# A fitted model's guesses for possibly hypothetical materials (not calculations)

1. a-Se34Sb26Si17S14Ge9: ML-r²SCAN+D3 (remark: a learned potential made the glass) E_form -0.23 eV atom⁻¹